Surrogate-model predictions

Formula  Method  Remark  Separation work [J/m2]
TiAl(001) (P4/mmm) on top of IrO₂(101) (P4₂/mnm)  ML-estimated r²SCAN+rVV10  -  7.08
Ru₂Si(001) (Pnma) on top of ScSe(100) (Fm-3m)  ML-estimated r²SCAN+rVV10  -  2.6
Ta₂B(101) (I4/mcm) on top of TbTe(100) (Fm-3m)  ML-estimated r²SCAN+rVV10  -  2.02
F-43m BeTe(110) on Ibam SiS2(010)  ML-estimated r²SCAN+rVV10  -  0.16
FeRh(110) (Pm-3m) on top of W₅Si₃(110) (I4/mcm)  ML-estimated r²SCAN+rVV10  -  4.35
Sn(100) (I4₁/amd) on top of HgCdO₂(100) (C2/m)  ML-estimated r²SCAN+rVV10  this method failed a lab check: work of separation  0.89
KMgF₃(100) (Pm-3m) on top of LaCuOS(102) (P4/nmm)  ML-estimated r²SCAN+rVV10  -  0.91
Ti₃AlC₂(0001) (P6₃/mmc) on top of YSi₂(11-20) (P6/mmm)  ML-estimated r²SCAN+rVV10  -  3.13